At the ML-r²SCAN level, AuPt27Sn7U3Gd (space group P-3m1, trigonal) shows a product of resistivity and electron mean free path along the most favourable axis of 23 ×10⁻¹⁶ Ω m².
At the ML-r2SCAN+rVV10 level, Ca4SiAs4 (space group P-43n, cubic) shows a cohesive energy per atom of 4.1 eV atom⁻¹.